Approximate values: calculated results with some random noise added.

Result for F on O's site next to Nb on Ti's site in rutile TiO2 (P42/mnm) (remark: sensitive to the host's soft mode), approximate DFT-r2SCAN level, lowest energy found at a separation of 4.08 Å relative to the nearest-neighbor pair (charge state +2): about -0.11 eV.
The value we adopt for the approximate r²SCAN+rVV10 with HSE06 band edges p-type Schottky barrier height of cubic zinc aluminate (111) with a monoclinic molybdenum dioxide (100) overlayer (remark: this method failed a lab check: a barrier's change between two metals on one substrate) is 1.95 eV.
The approximate DFT-r2SCAN value of the metastable (2+/+) charge transition level above the VBM for the complex formed by an oxygen vacancy and a hydrogen interstitial (V<sub>O</sub>–H<sub>i</sub>) in HfZrO<sub>4</sub> (hafnium zirconate) (Pc, monoclinic, an ordered alloy) (remark: the atom fills the vacancy) is about 0.3 eV.
Based on approximate DFT-r2SCAN, the barrier to migration along the (0 0 1) plane for interstitial chlorine (Cl<sub>i</sub>) diffusion in WSe<sub>2</sub> (tungsten(IV) selenide) (P6<sub>3</sub>/mmc, hexagonal, bulk 2H, 1- charge state) (remark: r2SCAN's barrier changed by -0.29 eV from the smaller supercell to the larger, so it may not be converged in the cell's size) is estimated at 1.69 eV.
At the approximate r²SCAN+rVV10 with HSE06 band edges level, the p-type Schottky barrier height for tetragonal Sr<sub>3</sub>Ti<sub>2</sub>O<sub>7</sub>(001) with a tetragonal tantalum dioxide (110) overlayer (remark: this method failed a lab check: a barrier's change between two metals on one substrate) is about 2.4 eV.
The table lists the approximate PBE0 (0/-) charge transition level above the VBM for the complex formed by a substitutional lutetium impurity at the hafnium site and a substitutional zirconium impurity at the hafnium site (Lu<sub>Hf</sub>–Zr<sub>Hf</sub>) in baddeleyite-type hafnium dioxide as about 0.48 eV.
In approximate PBE0, the (+/0) charge transition level above the VBM associated with the complex formed by a substitutional beryllium impurity at the gallium site and a substitutional iron impurity at the gallium site (Be<sub>Ga</sub>–Fe<sub>Ga</sub>) in β-gallia is about 1.47 eV.
For the lowest energy found at a separation of 2.99 Å relative to the nearest-neighbor pair (charge state -2) for the complex formed by a substitutional oxygen impurity at the nitrogen site and a boron vacancy (O<sub>N</sub>–V<sub>B</sub>) in BN (boron nitride) (F-43m, cubic), the approximate DFT-r2SCAN value is 2.06 eV.
Evaluating the association energy (neutral pair from neutral constituents, positive means attraction) for the complex formed by a substitutional nitrogen impurity at the oxygen site and a hydrogen interstitial (N<sub>O</sub>–H<sub>i</sub>) in cuprite (dicopper oxide) with approximate DFT-HSE06 gives about 1.81 eV.
The approximate r²SCAN+rVV10 with HSE06 band edges value of the valence band offset ΔE<sub>v</sub> (positive if lower in CaHI) for cubic bismuth orthosilicate (110)/tetragonal calcium hydride iodide (001) is about -1.73 eV.
Based on approximate DFT-HSE06, the association energy (neutral pair from neutral constituents, positive means attraction) for the complex formed by a substitutional chlorine impurity at the oxygen site and a substitutional fluorine impurity at the oxygen site (Cl<sub>O</sub>–F<sub>O</sub>) in wurtzite zinc(II) oxide is estimated at about -0.37 eV.
Question: For a Σ7(123) grain boundary in Rh with H at interstitial site 1, S at interstitial site 3, substitutional H at the loose site and substitutional P at the tight site, what is the grain boundary segregation energy per defect in approximate r²SCAN (VASP, on a learned potential's structure, cutoff ev: 450, mesh ang: 32, semicore: True)? Answer: about -0.72 eV.
For the association energy (Fermi level at the conduction band minimum, positive means attraction) of the complex formed by a substitutional silicon impurity at the aluminum site and a substitutional zirconium impurity at the aluminum site (Si<sub>Al</sub>–Zr<sub>Al</sub>) in alpha-aluminium oxide (R-3c, rhombohedral) (remark: some electrons of Si_Al–Zr_Al(-4) may be the host's own; some electrons of Si_Al(-3) may be the host's own), approximate DFT-HSE06 yields 2.06 eV.
